Estimated by a model fitted to DFT

bixbyite In2O3 (Ia-3), C on O's site next to K on In's site by ML-HSE06 → pairing energy (> 0 is attractive) for C<sub>O</sub> (q = +6) + K<sub>In</sub> (q = -2) ⇌ (C<sub>O</sub>-K<sub>In</sub>) (q = +4) 4.38 eV
cubic yttrium oxide, Ti–Lu defect pair (TiY–LuY) by estimated HSE06 → pairing energy (> 0 is attractive) for neutral defects 0.11 eV
monoclinic InGaZnO<sub>4</sub> (IGZO) (#10), Sr–La defect pair (SrGa–LaZn), an ordered alloy by estimated HSE06 → pairing energy (> 0 is attractive) for Fermi level in the middle of the gap 0.4 eV
HfO2 (Pca21), Be on Hf's site next to Br on O's site by ML-predicted HSE06 → pairing energy (> 0 is attractive) for Be<sub>Hf</sub> (q = +1) + Br<sub>O</sub> (q = +1) ⇌ (Be<sub>Hf</sub>-Br<sub>O</sub>) (q = +2) 2.28 eV
HfZrO4 (Pc), F on O's site next to Li on Zr's site, an ordered alloy by ML-estimated HSE06 → pairing energy (> 0 is attractive) for neutral defects 5.02 eV
cubic Sc2O3 (Ia-3), Zr on Sc's site next to interstitial vanadium (V, which isn't a vacancy) by ML-predicted HSE06 → pairing energy (> 0 is attractive) for neutral defects 0.82 eV
cubic Cu<sub>2</sub>O (cuprous oxide) (#224), Mo–As defect pair (MoCu–AsCu) by ML-predicted HSE06 → pairing energy (> 0 is attractive) for As<sub>Cu</sub> (q = +1) + Mo<sub>Cu</sub> (q = +1) ⇌ (As<sub>Cu</sub>-Mo<sub>Cu</sub>) (q = +2) -0.37 eV
2H-WS2 (P63/mmc), Mg on W's site next to Nb on W's site by ML-estimated HSE06 → pairing energy (> 0 is attractive) for Mg<sub>W</sub> (q = -3) + Nb<sub>W</sub> (q = -1) ⇌ (Mg<sub>W</sub>-Nb<sub>W</sub>) (q = -4) -1.53 eV
periclase (magnesium oxide), Sb–Li defect pair (SbMg–LiMg) by estimated HSE06 → pairing energy (> 0 is attractive) for neutral defects 5.7 eV
rhombohedral LaAlO3 (R-3c), F on O's site next to Na on La's site by ML-HSE06 → pairing energy (> 0 is attractive) for F<sub>O</sub> (q = +1) + Na<sub>La</sub> (q = 0) ⇌ (F<sub>O</sub>-Na<sub>La</sub>) (q = +1) 0.3 eV
wurtzite GaN (P63mc), In on Ga's site next to interstitial Cu by surrogate HSE06 → pairing energy (> 0 is attractive) for Fermi level at the conduction band minimum 0.18 eV
zinc blende gallium arsenide (#216), N–Sn defect pair (N<sub>i</sub>–Sn<sub>Ga</sub>) by surrogate HSE06 → pairing energy (> 0 is attractive) for neutral defects 1.19 eV
beta-gallium oxide, B–As defect pair (BGa–AsO) by ML-estimated HSE06 → pairing energy (> 0 is attractive) for As<sub>O</sub> (q = -1) + B<sub>Ga</sub> (q = 0) ⇌ (As<sub>O</sub>-B<sub>Ga</sub>) (q = -1) 0.86 eV
beta-silicon carbide, Li–Pd defect pair (Li<sub>i</sub>–Pd<sub>C</sub>) by surrogate HSE06 → pairing energy (> 0 is attractive) for Fermi level at the conduction band minimum 1.61 eV
monoclinic zirconia (#14), Li–Cu defect pair (Li<sub>i</sub>–Cu<sub>Zr</sub>) by estimated HSE06 → pairing energy (> 0 is attractive) for Fermi level in the middle of the gap 1.37 eV
hafnon (hafnium silicate), vacancy–Mg defect pair (VHf–MgSi) by ML-predicted HSE06 → pairing energy (> 0 is attractive) for Mg<sub>Si</sub> (q = 0) + V<sub>Hf</sub> (q = 0) ⇌ (Mg<sub>Si</sub>-V<sub>Hf</sub>) (q = 0) 2.43 eV
h-BN, Be on B's site next to Cu on B's site by estimated HSE06 → pairing energy (> 0 is attractive) for Fermi level in the middle of the gap -0.47 eV
rutile SnO2 (P42/mnm), B on Sn's site next to interstitial Sn by ML-estimated HSE06 → pairing energy (> 0 is attractive) for Fermi level at the valence band maximum 2.87 eV
2H-molybdenum disulfide (#194), Fe–Cr defect pair (Fe<sub>i</sub>–Cr<sub>i</sub>) by ML-estimated HSE06 → pairing energy (> 0 is attractive) for neutral defects 0.48 eV
cubic ZnTe (zinc telluride) (#216), Si–Li defect pair (SiZn–LiZn) by ML-HSE06 → pairing energy (> 0 is attractive) for Li<sub>Zn</sub> (q = -1) + Si<sub>Zn</sub> (q = 0) ⇌ (Li<sub>Zn</sub>-Si<sub>Zn</sub>) (q = -1) 0.19 eV
hexagonal lanthanum oxide, vacancy–C defect pair (VLa–CO) by ML-HSE06 → pairing energy (> 0 is attractive) for C<sub>O</sub> (q = +4) + V<sub>La</sub> (q = -3) ⇌ (C<sub>O</sub>-V<sub>La</sub>) (q = +1) 3.88 eV
orthorhombic Si<sub>2</sub>N<sub>2</sub>O (disilicon dinitride oxide) (#36), N–Be defect pair (NO–BeSi) by estimated HSE06 → pairing energy (> 0 is attractive) for Be<sub>Si</sub> (q = +1) + N<sub>O</sub> (q = +1) ⇌ (Be<sub>Si</sub>-N<sub>O</sub>) (q = +2) 3 eV
zinc blende gallium phosphide, N–Be defect pair (NP–BeGa) by ML-estimated HSE06 → pairing energy (> 0 is attractive) for Be<sub>Ga</sub> (q = -1) + N<sub>P</sub> (q = 0) ⇌ (Be<sub>Ga</sub>-N<sub>P</sub>) (q = -1) 0.06 eV
alpha-quartz silica (#154), Te–Fe defect pair (TeO–FeSi) by surrogate HSE06 → pairing energy (> 0 is attractive) for Fe<sub>Si</sub> (q = +1) + Te<sub>O</sub> (q = +2) ⇌ (Fe<sub>Si</sub>-Te<sub>O</sub>) (q = +3) 2.38 eV
zinc-blende InP (F-43m), Ga on P's site next to Zr on In's site by estimated HSE06 → pairing energy (> 0 is attractive) for neutral defects 1.16 eV
wurtzite aluminum nitride (#186), Mn–As defect pair (MnAl–AsAl) by ML-HSE06 → pairing energy (> 0 is attractive) for As<sub>Al</sub> (q = 0) + Mn<sub>Al</sub> (q = -1) ⇌ (As<sub>Al</sub>-Mn<sub>Al</sub>) (q = -1) 0.32 eV
α-Al2O3 (R-3c), Fe on Al's site next to interstitial Co by estimated HSE06 → pairing energy (> 0 is attractive) for Fermi level in the middle of the gap 0.98 eV
germanium-I, F–Sn defect pair (F<sub>i</sub>–Sn<sub>Ge</sub>) by estimated HSE06 → pairing energy (> 0 is attractive) for Sn<sub>Ge</sub> (q = 0) + F<sub>i</sub> (q = -1) ⇌ (Sn<sub>Ge</sub>-F<sub>i</sub>) (q = -1) -0.01 eV
wurtzite zinc oxide, Hf–Cu defect pair (HfZn–CuZn) by surrogate HSE06 → pairing energy (> 0 is attractive) for Fermi level at the conduction band minimum 0.81 eV
CaF2 (Fm-3m), Cl on F's site next to Na on Ca's site by surrogate HSE06 → pairing energy (> 0 is attractive) for Fermi level in the middle of the gap 0.47 eV
zinc-blende SiGe (F-43m), Bi on Si's site next to interstitial Be, an ordered alloy by ML-predicted HSE06 → pairing energy (> 0 is attractive) for neutral defects 0.35 eV
anatase TiO2 (I41/amd), Ga on Ti's site next to Y on Ti's site by estimated HSE06 → pairing energy (> 0 is attractive) for Fermi level at the conduction band minimum -0.05 eV